Surrogate-model predictions (not first-principles results).

[ML-HSE] Gd3LuZnSi3O13 (P63): energy by which FM order is favored over the best competing order = 0 meV per magnetic atom
[ML-r²SCAN] Lu2Cu3Ni6Ru8 (I4/mmm): energy by which FM order is favored over the best competing order = 2 meV per magnetic atom
[ML-r2SCAN+U+rVV10] Be2NiAl2GeO8 (P21/c, #14): energy by which FM order is favored over the best competing order = -3 meV per magnetic atom
[ML-r²SCAN] Cd5Ti2Re2O13 (Cmcm, #63): energy by which FM order is favored over the best competing order = -75 meV per magnetic atom
[ML-r²SCAN] CoGe3 (P-1): energy by which FM order is favored over the best competing order = -3 meV per magnetic atom
[ML-r2SCAN+rVV10] Sr2Cu3Si8N14 (Amm2, #38): energy by which FM order is favored over the best competing order = -3 meV per magnetic atom
[ML-r2SCAN+U] Rb2NpO4 (I4/mmm, #139): energy by which FM order is favored over the best competing order = -12 meV per magnetic atom
[ML-r2SCAN+U] LaNiInRuO6 (P-1, #2): energy by which FM order is favored over the best competing order = -25 meV per magnetic atom
[ML-r²SCAN] UHfC2 (Pnma, #62): energy by which FM order is favored over the best competing order = -12 meV per magnetic atom
[ML-r2SCAN+U+rVV10] Al2NiO5 (I4/mmm, #139): energy by which FM order is favored over the best competing order = -3 meV per magnetic atom
[ML-r²SCAN] Sc9CoPd2Ag6 (P-31m, #162): energy by which FM order is favored over the best competing order = -4 meV per magnetic atom
[ML-r2SCAN+U] ZnBi3Mo4F22 (P4/mbm, #127): energy by which FM order is favored over the best competing order = -4 meV per magnetic atom